Approximate values from a learned model for known or invented materials (not calculations)

According to ML-DFT-r2SCAN, the (01$\bar{1}$2) surface plane of rhombohedral Pd$_{3}$Pt$_{2}$ [R$\bar{3}$m] has a work function φ of 5.22 eV.